Rough figures, taken from calculations and perturbed at random.

Result for Be migration by the interstitial mechanism in LiTaO3 (R3c, rhombohedral, charge +2), approximate DFT-r2SCAN level, upper bound on the migration barrier (in all three dimensions): about 1.05 eV.
The segregation energy from the bulk for Ga substituting for Si in plane 2 (site 1, 4 Si neighbors) at the a-Ti0.50Si0.50/Si interface, sample 23, according to approximate r2SCAN (VASP, relaxed, force limit: 0.01), is about -0.32 eV.
With the approximate r2SCAN+rVV10 with HSE06 band edges functional, the conduction offset (film less substrate) for the tetragonal Ga2AsP (100) [zincblende (110)]/tetragonal BaHfN2 (001) heterojunction works out to about -1.1 eV.
In approximate r2SCAN (Ansatz, on a learned potential's structure, coarse mesh), the segregation energy per defect associated with a Σ11(113) GB in Cu with interstitial S (site 2) and substitutional O (compressed site) in a 2× supercell is -0.3 eV.
The value we adopt for the approximate DFT-HSE06 binding energy (positive if they attract) (C_O(+6) + Cl_O(+1) → C_O–Cl_O(+7)) of C at the O position complexed with Cl at the O position in monoclinic zirconium dioxide (remark: the host may rearrange around C_O–Cl_O(+7); C_O–Cl_O(+7) may not be converged; C_O(+6) may not be converged; a level of C_O–Cl_O may be missing) is -0.08 eV.
The approximate DFT-r2SCAN data give the migration barrier (in all three dimensions) for Ar(i) migration in Y2O3 (yttria) (Ia-3, #206, bixbyite, neutral charge state) as 1.7 eV.
Checked the approximate HSE06 with spin–orbit coupling hole barrier from the first layer into the second for the SiGe (Ge content 9.375%)/SiGe (Ge content 31.25%) heterojunction on Si(110) and got -0.26 eV.
Based on approximate DFT-HSE06, the transition level below conduction band (+1/0) for an In vacancy in bixbyite indium(III) oxide (remark: the host may rearrange around v_In(+1)) is estimated at 2.2 eV.
The segregation energy from the bulk for Sb for Si in plane 1 (site 3, with 4 Co and 2 Si as neighbours) at a contact of amorphous Co0.50Si0.50 on Si, sample 2, according to approximate r2SCAN (VASP, relaxed), is about -1.0 eV.
Density functional theory with approximate r2SCAN (VASP, relaxed, force limit: 0.01) puts the shift of the electron barrier for substitutional S on Si site 6 of plane 4, with 4 Si nearest neighbors, in wide sample 8 of an amorphous Ti0.50Si0.50 contact to Si at about -0.54 eV.
For lithium in tantalum at 650 K, we find the approximate DFT-r2SCAN free energy of segregation to grain boundaries to be about -0.63 eV.
If you need the binding energy (positive if they attract) (between neutral defects) for C on Si's site next to interstitial Fe in diamond cubic Si (Fd-3m), approximate DFT-HSE06 gives about -0.04 eV.
Using approximate r2SCAN+rVV10 with HSE06 band edges, we find that the electron barrier from the lower sheet into the upper for the 2D heterostructure Sb2Te2Se/SnS2 is 0.42 eV.
For reference, the approximate DFT-HSE06 transition level above valence band (+5/+3) for N at the O position complexed with Ti at the In position in c-indium(III) oxide (remark: N_O–Ti_In(+5) may not be converged) is about 0.29 eV.
The predicted hole barrier from the first layer into the second for the BaSnO3/Sr0.5Pb0.5SnO3 heterojunction on PrScO3(001), using approximate dielectric-dependent hybrid with spin–orbit coupling, is about -1.0 eV.
Going by approximate DFT-r2SCAN, the unrelaxed work of separation for largely disordered IrSc on amorphous HfSiO4 with 4.5 O/nm² between them (remark: a learned potential made the glass) should be about 2.81 J/m².
For the AlGaP (Al content 43.75%)/AlP heterojunction on Al0.5Ga0.5P(110), the approximate HSE06 with spin–orbit coupling electron barrier from the first layer into the second is -0.37 eV.
